Machine-learning estimates, not calculations

At the surrogate HSE level, a H_i-Na_Hf pair in monoclinic HfO2 (remark: shallow levels aren't counted) shows an ε(−2/−4) − E_v of 4.88 eV.
At the ML-HSE level, a Sc_Al-As_N pair in AlN shows a pairing energy for neutral defects (energy released on pairing) of -0.05 eV.